## calcium/AlGaN2 (10-10) Schottky junction
ML-r2SCAN results
interfacial energy γ: -0.27 J/m²

## monoclinic MnZnSi2O6 in C2/c
ML-r2SCAN results
electron band mass: 0.46 m₀

## SrSc2O4 in Cmcm, (010) surface
ML-RPBE results
RPBE-calculated oxygen adsorption energy ΔE_O*: 2.10 eV

## Au host with Al solute at T = 500 K
ML-r2SCAN results
segregation free energy at grain boundaries (ΔF_seg): -0.29 eV

## CaTaF7 in P21/m
ML-r2SCAN results
static dielectric constant: 9.6

## triclinic Li2Cd3GeTe3SeS2 in P1, (110)-oriented surface
ML-r²SCAN+rVV10 results
surface energy: 0.42 J/m²

## hexagonal cadmium telluride (CdTe) in P63mc, Te_i migration, path: the easiest
ML-r²SCAN+rVV10 on a learned potential's paths results
diffusion barrier: 0.16 eV

## osmium (0001)/ML palladium diselenide
ML-r²SCAN+rVV10 with HSE06 band edges results
remark: this method failed a lab check
barrier height Φ_Bn: 1.10 eV